amorphous Hf0.7B0.3O1.85 on 4H-SiC; ML-r²SCAN with hybrid band edges (remark: a learned potential made the glass; this method failed a lab check); conduction-edge offset (Hf₀.₇B₀.₃O₁.₈₅ relative to 4H-SiC): 1.3 eV
single-layer WS₂/amorphous Ta₀.₉Mg₀.₁O₂.₃₅ interface; ML-r²SCAN with hybrid band edges (remark: a learned potential made the glass; this method failed a lab check); conduction-edge offset (Ta₀.₉Mg₀.₁O₂.₃₅ relative to WS₂): 0.8 eV
4H-SiC/amorphous P₀.₉Pr₀.₁O₂.₄ interface; ML-r²SCAN with hybrid band edges (remark: a learned potential made the glass; this method failed a lab check; 4f levels left out); conduction-edge offset (P₀.₉Pr₀.₁O₂.₄ relative to 4H-SiC): 4.6 eV
amorphous Ho0.6Sc0.4O1.5 on GaN; ML-r²SCAN with hybrid band edges (remark: a learned potential made the glass; this method failed a lab check; 4f levels left out); conduction-edge offset (Ho₀.₆Sc₀.₄O₁.₅ relative to GaN): 1.5 eV
InAs/amorphous Al₀.₉Si₀.₁N₁.₀₃ interface; ML-r²SCAN with hybrid band edges (remark: a learned potential made the glass; this method failed a lab check); conduction-edge offset (Al₀.₉Si₀.₁N₁.₀₃ relative to InAs): 2.5 eV
amorphous Hf0.9Ti0.1O2 on monolayer MoS2; ML-r²SCAN with hybrid band edges (remark: a learned potential made the glass; this method failed a lab check); conduction-edge offset (Hf₀.₉Ti₀.₁O₂ relative to MoS₂): 2.0 eV
GaN/amorphous Al₀.₇Hf₀.₃N₁.₁ interface; ML-r²SCAN with hybrid band edges (remark: a learned potential made the glass; this method failed a lab check); conduction-edge offset (Al₀.₇Hf₀.₃N₁.₁ relative to GaN): 0.7 eV
SiGe/amorphous La₀.₈P₀.₂O₁.₇ interface; ML-r²SCAN with hybrid band edges (remark: a learned potential made the glass; this method failed a lab check); conduction-edge offset (La₀.₈P₀.₂O₁.₇ relative to SiGe): 2.8 eV